Estimates for ideal, clean interfaces

ML-r2SCAN+rVV10 gives NdOCl(001) [P4/nmm] with a TiN(100) [Fm-3m] overlayer (remark: this method failed a lab check: work of separation) an ideal work of separation (W$_{sep}$) of 0.42 J/m^2.
ML-r2SCAN+rVV10 predicts that DyNiSb(100) [F-43m] with a MnO$_{2}$(100) [P4$_{2}$/mnm] overlayer has an ideal work of separation (W$_{sep}$) of 2.56 J/m^2.